ML-r²SCAN predicts that Sr3Si2O7 (P21/c) (remark: without LO-TO splitting) has a top optical phonon of 1049 cm⁻¹.
ML-r2SCAN+U predicts that Fr2 O3 Pu1 (Cmc21, orthorhombic) (remark: without LO-TO splitting) has a top optical phonon of 578 cm⁻¹.